Estimated by a model fitted to DFT

compound  symmetry  system  method  result
monoclinic HfO2  P21/c  Si_O substitution next to the hafnium vacancy  estimated HSE06  binding energy (positive if they attract) (between neutral defects) 9.44 eV
3C-SiC  -  Sn(Si) diffusing via V(Si) in charge state +2  estimated HSE06  activation energy for migration 7.71 eV